Neural-network predictions (not simulated directly):

Q: What does ML-r2SCAN meta-GGA give for the (130) face of RuKCsF6 in Cm (from the bulk band edges)?
A: The ionization potential is 5.41 eV.

Q: What does ML-r2SCAN meta-GGA give for the (102) surface of BaCuTeF in P4/nmm (from the bulk band edges)?
A: The ionization potential is 3.51 eV.

Task: estimate the ML-r2SCAN meta-GGA result for the (102) face of BeCd3S4 in I-42m (from the bulk band edges).
Answer: ionization potential 6.38 eV

Q: What does ML-r2SCAN+rVV10 give for the (210) face of Ga3Cd3Sb3H2S4 in Pnma (from the bulk band edges)?
A: The ionization potential is 5.19 eV.